{"compound": "Al2Mo4O27P5", "space_group": "C2/c", "method": "ML-hybrid DFT (HSE06)", "optical permittivity ε_opt": 3.25}
{"compound": "MgCr2SnSe6", "space_group": "R3", "method": "ML-DFT (r2SCAN)", "optical permittivity ε_opt": 12.0}
{"compound": "K4O9Sn4", "space_group": "P-3m1", "system": "(0001) surface", "method": "ML-r2SCAN+rVV10", "ionisation energy [eV]": 3.36}
{"compound": "In(101)/BeAl2O4(100) interface", "method": "ML-r2SCAN+rVV10", "remark": "this method failed a lab check", "work of separation [J m-2]": 1.15}
{"compound": "C3Ti7", "space_group": "Pnma", "system": "(001) surface", "method": "ML-BEEF-vdW, on RPBE's structures", "N adsorption energy (BEEF-vdW) [eV]": -3.17}
{"compound": "BLi2NaO3", "space_group": "P2_1/c", "method": "ML-DFT (r2SCAN)", "shear modulus [GPa]": 34.4}
{"compound": "amorphous Zr43Ta39Si11Pb7 oxide", "method": "ML-r2SCAN+rVV10", "remark": "a learned potential made the glass", "Young's modulus E [GPa]": 97}
{"compound": "CuPd(110)/TaN-ended Ta2N(−12−11) interface", "method": "ML-r2SCAN+rVV10", "remark": "this method failed a lab check", "work of separation [J m-2]": 3.91}
{"compound": "GaInMgS5Zn2", "space_group": "I-4", "method": "ML-hybrid DFT (HSE06)", "estimated bandgap energy [eV]": 2.28}
{"compound": "Ta2B on CdS(000-1)", "method": "ML-DFT (r2SCAN)", "specific interfacial energy [J m-2]": 0.60}
{"compound": "amorphous Zn4Se96", "method": "ML-r2SCAN+rVV10", "remark": "a learned potential made the glass", "Young's modulus E [GPa]": 12.4}
{"compound": "Bi2O5Sr2", "space_group": "R-3m", "method": "ML-DFT (r2SCAN)", "remark": "without LO-TO splitting", "maximum zone-center phonon frequency (no LO-TO splitting) [cm-1]": 632}
{"compound": "Al2GeN4Zn", "space_group": "Pc", "method": "ML-r2SCAN, without spin-orbit coupling, over all directions", "m_e* [mₑ]": 0.28}
{"compound": "CdS0.375Se0.5625Te0.0625/GaSb heterojunction grown on ZnTe(001)", "method": "ML-HSE06 with spin–orbit coupling", "remark": "this method failed a lab check", "VBO (first layer relative to the second layer) [eV]": -1.45}
{"compound": "CoO2Sr", "space_group": "P4/mmm", "system": "evaluated at temperature T = 300 K", "method": "ML-r2SCAN+U", "lattice thermal conductivity κ_pure of isotopically pure material [W/(m K)]": 6.8}
{"compound": "Bi8K7NO15Sr", "space_group": "P-1", "system": "(01-1) surface", "method": "ML-DFT (r2SCAN)", "ionisation energy [eV]": 3.79}
{"compound": "Al2N", "space_group": "P3", "system": "neutral N vacancy, N-rich", "method": "ML-DFT (r2SCAN)", "E_form [eV]": 3.73}
{"compound": "NiP4Si4", "space_group": "P1", "system": "evaluated at temperature T = 300 K", "method": "ML-DFT (r2SCAN)", "lattice thermal conductivity κ_pure of isotopically pure material [W/(m K)]": 23.2}
{"compound": "DyICl2", "space_group": "Cmcm", "method": "ML-DFT (r2SCAN)", "static dielectric constant κ": 8.0}
{"compound": "Co3In2Se2", "space_group": "R-3m", "method": "ML-DFT-PBEsol", "formation enthalpy [eV atom⁻¹]": -0.27}
{"compound": "BaCu4Ge2La4Ti", "space_group": "Cmmm", "system": "Ba–La antisite pair, charge: 0", "method": "ML-DFT (r2SCAN)", "formation energy of a close antisite pair [eV]": 0.17}
{"compound": "SrCe(CO3)2Se", "space_group": "R-3m", "method": "ML-r2SCAN+U", "shear modulus [GPa]": 29.1}
{"compound": "Na3O3Y", "space_group": "P2_1/c", "method": "ML-r2SCAN, quasi-harmonic to first order", "average linear CTE at 300 K (r2SCAN) [ppm/K]": 17.8}
{"compound": "a-Si33La4.9O39.1N22.9", "method": "an ML model of a learned potential", "density (d) [g/cm^3]": 3.21}